compound, symmetry, system, method, remark, result
tetragonal ordered ZnGe₀.₅Si₀.₅P₂, I4̄, "zinc antisite on the germanium site (ZnGe), in the growth that favours it most", ML-r²SCAN+rVV10 with HSE06 band edges, further charges may be stable, formation energy with Fermi level in mid gap 0.61 eV
monoclinic ordered SiTe₀.₂₅Se₁.₇₅, P2, palladium-on-silicon substitution (PdSi), "an ML model of the study of a defect (r²SCAN, against HSE06's band edges, with one trapped carrier's self-interaction removed)", further charges may be stable, "defect's formation energy in mid-gap, under the growth that favours it 1.77 eV"
tetragonal ordered MgGe₀.₅Si₀.₅P₂, I4̄, "phosphorus vacancy (VP), in the growth that favours it most", ML-r²SCAN with HSE06 band edges, further charges may be stable, formation energy with Fermi level in mid gap 2.54 eV
BaBeSe2, Pnma, O on Se's site, "an ML model of the study of a defect (r²SCAN, against HSE06's band edges)", further charges may be stable, "defect's formation energy in mid-gap, under the growth that favours it 1.45 eV"
trigonal Zn₂CaAs₂, P3̄m1, "arsenic antisite on the zinc site (AsZn), in the growth that favours it most", ML-r²SCAN with HSE06 band edges, further charges may be stable, formation energy with Fermi level in mid gap 1.98 eV
MgAl2O4, Pnma, "Ir on Mg's site, in the growth that favours it most", ML-r²SCAN with HSE06 band edges, further charges may be stable, formation energy with Fermi level in mid gap 2.50 eV
BaY4Si3O13, P63, "Cr on Y's site, in the growth that favours it most", ML-r²SCAN with HSE06 band edges, further charges may be stable, formation energy with Fermi level in mid gap 1.39 eV
tetragonal ordered CdSn₀.₅Ge₀.₅P₂, I4̄, "carbon-on-phosphorus substitution (CP), in the growth that favours it most", ML-r²SCAN with HSE06 band edges, further charges may be stable, formation energy with Fermi level in mid gap 2.60 eV
monoclinic Al₄Cd₅S₁₁, C2, boron-on-sulfur substitution (BS), "an ML model of the study of a defect (r²SCAN+rVV10, against HSE06's band edges)", further charges may be stable, "defect's formation energy in mid-gap, under the growth that favours it 3.53 eV"
rhombohedral ordered Cd₀.₈Zn₀.₂Te, R3m, bromine-on-tellurium substitution (BrTe), "an ML model of the study of a defect (r²SCAN+rVV10, against HSE06's band edges, with one trapped carrier's self-interaction removed)", further charges may be stable, "defect's formation energy in mid-gap, under the growth that favours it 0.25 eV"
CaHo2ZrN4, Fmm2, "Ca on Zr's site, in the growth that favours it most", ML-r²SCAN with HSE06 band edges, further charges may be stable, formation energy with Fermi level in mid gap 1.46 eV
Na2BiInSe4, P2/c, "In vacancy, in the growth that favours it most", ML-r²SCAN+rVV10 with HSE06 band edges, further charges may be stable, formation energy with Fermi level in mid gap 1.19 eV
monoclinic yttrium pyrosilicate (Y₂Si₂O₇), P2₁/c, hydrogen interstitial (Hᵢ), "an ML model of the study of a defect (r²SCAN, against HSE06's band edges, with one trapped carrier's self-interaction removed)", further charges may be stable, "defect's formation energy in mid-gap, under the growth that favours it 1.30 eV"
triclinic NbY₂O₅, P1̄, "niobium antisite on the yttrium site (NbY), in the growth that favours it most", ML-r²SCAN with HSE06 band edges, further charges may be stable, formation energy with Fermi level in mid gap 1.21 eV
tetragonal ordered Mg₀.₂₅Hg₀.₂₅Cd₀.₅S, I4̄2m, "sulfur self-interstitial (Sᵢ), in the growth that favours it most", ML-r²SCAN+rVV10 with HSE06 band edges, further charges may be stable, formation energy with Fermi level in mid gap 1.56 eV
tetragonal lithium aluminum disulfide (LiAlS₂), I4̄2d, "aluminum self-interstitial (Alᵢ), in the growth that favours it most", ML-r²SCAN with HSE06 band edges, further charges may be stable, formation energy with Fermi level in mid gap 2.38 eV
tetragonal Ti₂Sr₃O₇, I4/mmm, molybdenum-on-titanium substitution (MoTi), "an ML model of the study of a defect (r²SCAN, against HSE06's band edges)", further charges may be stable, "defect's formation energy in mid-gap, under the growth that favours it -1.61 eV"
orthorhombic Ga₂Ca₅Sb₆, Pbam, "nitrogen-on-antimony substitution (NSb), in the growth that favours it most", ML-r²SCAN+rVV10 with HSE06 band edges, further charges may be stable, formation energy with Fermi level in mid gap 2.27 eV
tetragonal NiLa₂BaO₅, I4/mcm, "barium vacancy (VBa), in the growth that favours it most", ML-r²SCAN with HSE06 band edges, further charges may be stable, formation energy with Fermi level in mid gap 0.21 eV
tetragonal Ga₂AgLiS₄, I4̄, "lithium vacancy (VLi), in the growth that favours it most", ML-r²SCAN+rVV10 with HSE06 band edges, further charges may be stable, formation energy with Fermi level in mid gap 0.04 eV
monoclinic SnCdV₂S₄, Pc, "terbium-on-cadmium substitution (Tb_Cd), in the growth that favours it most", ML-r²SCAN+rVV10 with HSE06 band edges, further charges may be stable, formation energy with Fermi level in mid gap 1.13 eV
LaAgTeS, P21/c, "Te vacancy, in the growth that favours it most", ML-r²SCAN with HSE06 band edges, further charges may be stable, formation energy with Fermi level in mid gap 2.06 eV
Li4V8Ag4MoO26, P-3m1, "Ag on Mo's site, in the growth that favours it most", ML-r²SCAN with HSE06 band edges, further charges may be stable, formation energy with Fermi level in mid gap 2.51 eV
Cu(OH)Br, P41212, "Sn on Cu's site, in the growth that favours it most", ML-r²SCAN with HSE06 band edges, further charges may be stable, formation energy with Fermi level in mid gap 1.94 eV
Pb2(BO3)Br, P321, "Bi on Pb's site, in the growth that favours it most", ML-r²SCAN with HSE06 band edges, further charges may be stable, formation energy with Fermi level in mid gap 0.37 eV
rhombohedral ULi₈Se₆, R3̄, "selenium self-interstitial (Seᵢ), in the growth that favours it most", ML-r²SCAN with HSE06 band edges, further charges may be stable, formation energy with Fermi level in mid gap 1.60 eV
tetragonal AlNdSrGeO₆, P4/n, ruthenium interstitial (Ruᵢ), "an ML model of the study of a defect (r²SCAN, against HSE06's band edges)", further charges may be stable, "defect's formation energy in mid-gap, under the growth that favours it 8.19 eV"
monoclinic Al₂Ca₃N₄, C2/c, "hydrogen interstitial (Hᵢ), in the growth that favours it most", ML-r²SCAN with HSE06 band edges, further charges may be stable, formation energy with Fermi level in mid gap 1.07 eV
trigonal GaScCu₂O₄, P3̄m1, "fluorine-on-oxygen substitution (FO), in the growth that favours it most", ML-r²SCAN with HSE06 band edges, further charges may be stable, formation energy with Fermi level in mid gap 1.66 eV
monoclinic WHgCu₂Se₃S, Cm, "niobium-on-tungsten substitution (NbW), in the growth that favours it most", ML-r²SCAN with HSE06 band edges, further charges may be stable, formation energy with Fermi level in mid gap 0.19 eV
rhombohedral Al₆GaSb₇, R3, silver interstitial (Agᵢ), "an ML model of the study of a defect (r²SCAN+rVV10, against HSE06's band edges)", further charges may be stable, "defect's formation energy in mid-gap, under the growth that favours it 1.34 eV"
triclinic ordered Ba₀.₅Ca₀.₅Ti₂PbO₆, P1̄, "lithium interstitial (Liᵢ), in the growth that favours it most", ML-r²SCAN with HSE06 band edges, further charges may be stable, formation energy with Fermi level in mid gap 0.54 eV